Surrogate-model predictions

## Pnma NiSi(011) on Pmn21 Cu2CdGeS4(110)
ML-r2SCAN+rVV10 results
remark: this method failed a lab check: work of separation
work of separation per unit area: 1.18 J/m²

## Al(111) on TiO2(101) (rutile structure)
ML-r2SCAN+rVV10 results
remark: this method failed a lab check: a work of adhesion's change between two substrates
interface separation energy: 1.29 J/m²

## Y₅Si₃(101̄0) on nickel(111)
ML-r2SCAN+rVV10 results
work of separation per unit area: 3.79 J/m²

## titanium diantimonide (101) on cadmium fluoride (111)
ML-r2SCAN+rVV10 results
remark: this method failed a lab check: work of separation
work of separation per unit area: 1.09 J/m²

## titanium carbide (100) on terbium arsenide (100)
ML-r2SCAN+rVV10 results
work of separation per unit area: 1.18 J/m²

## potassium peroxide (111) on rhombohedral molybdenum disulfide (0001)
ML-r2SCAN+rVV10 results
work of separation per unit area: 0.34 J/m²

## hexagonal niobium nitride (101̄1) on nickel germanide (001)
ML-r2SCAN+rVV10 results
work of separation per unit area: 2.98 J/m²

## Pm-3n Nb3Te(111) on P63mc ZnS(10-10)
ML-r2SCAN+rVV10 results
remark: this method failed a lab check: work of separation
work of separation per unit area: 1.97 J/m²

## platinum digermanide (110) on LaMg₂(100)
ML-r2SCAN+rVV10 results
work of separation per unit area: 2.84 J/m²

## La₂Pd₂O₅(110) on aluminum phosphide (110)
ML-r2SCAN+rVV10 results
work of separation per unit area: 1.26 J/m²

## nickel monoboride (010) on trinickel phosphide (110)
ML-r2SCAN+rVV10 results
work of separation per unit area: 3.79 J/m²

## Ru₅Si₃(010) on vanadium nitride (100)
ML-r2SCAN+rVV10 results
work of separation per unit area: 2.23 J/m²

## Fd-3m NdPt2(100) on P6/mmm YSi2(10-10)
ML-r2SCAN+rVV10 results
work of separation per unit area: 3.08 J/m²

## lead(111) on BaZrN₂(001)
ML-r2SCAN+rVV10 results
remark: this method failed a lab check: work of separation
work of separation per unit area: 0.73 J/m²

## I4/mmm TaNi2(001) on P63/mmc NiSb(10-11)
ML-r2SCAN+rVV10 results
work of separation per unit area: 3.51 J/m²

## niobium diselenide (0001) on boron phosphide (100)
ML-r2SCAN+rVV10 results
remark: this method failed a lab check: work of separation
work of separation per unit area: 1.02 J/m²